Machine-learning estimates, not calculations

With ML-predicted r2SCAN+rVV10, we obtain for the V$_{3}$S(110)/IrO$_{2}$(110) interface a work of separation W$_{sep}$ of 4.11 J/m^2. Calculations on the Bi$_{2}$Se$_{3}$(0001)/hexagonal CdSe(10$\bar{1}$0) interface with ML-predicted r2SCAN+rVV10 yield a work of separation W$_{sep}$ of 0.34 J/m^2.